Estimated by a model fitted to DFT

monoclinic HfO2, P on Hf's site next to interstitial Cu; ML-predicted HSE06; complex binding energy for total charge 0: 1.62 eV